Estimates, from a fitted model

For each compound: ML-estimated band gap [electron volts]; ML-estimated volume per atom [Å³]; ML-estimated bulk modulus B [GPa]
Mg3LaAs3: 0.88, 24, 54
Ag2GeS2.2O0.8: 2.01, 20, 49
Ag0.92Cs0.08F (Fm-3m): 2.97, 16.0, 58
Ta4Mg2Ca4SeO15: 3.41, 13.0, 130
RuS0.39O1.56: 1.41, 10.9, 240
Ge0.05Pb0.95O0.95S0.05: 2.26, 19.8, 32
Ag6In6Te11Se7: 0.78, 29, 34
K0.7Cs0.3PbF3 (R3c): 4.69, 19.9, 28
NbMn2Se6: 0.84, 22, 42
FeSb2C2S2: 1.35, 19.9, 32
LaYGe2Se7: 1.56, 26, 43
HInIr3O8 (P-1): 0.67, 10.7, 210
Mo0.97W0.03O2 (P2_1/c): 0.94, 10.9, 240
Tl2Ba2.88Sr0.12O4: 2.75, 22, 46
Dy3Al0.5SiS2.8Se4.2: 2.10, 23, 65
Pb3SeI3Cl: 2.05, 34, 22
Hg0.99Ba0.01Cr2S4: 1.36, 19.1, 90
K0.96Rb0.04B3Sb2S10: 2.51, 23, 19
Cu2Sn0.31Si0.69S3: 1.81, 18.5, 80
Au2Sb2H16C4Se7N2: 2.05, 14.7, 13
GdEu2CsTe4O10: 2.07, 17.9, 62
Zr0.16Ta1.84N3.03O0.12: 1.69, 11.3, 290
Zn3O4V: 2.43, 11.3, 140
La2Ge1.88Si0.12Se7: 1.66, 27, 42
Na0.2Li0.8CeS3: 1.98, 22, 49
Cs3Sb2Br7.2Cl1.8: 2.57, 37, 14
Cd3AsO4Br: 3.14, 16.6, 66
Cs2SnI4.71Br1.29: 1.43, 43, 10
Si2NiMoO8: 2.83, 12.4, 90
AgGdBaS3: 2.54, 24, 55
Bi1.8Fe0.2Se3: 0.46, 28, 37
Y10Sb4O25: 4.79, 13.0, 160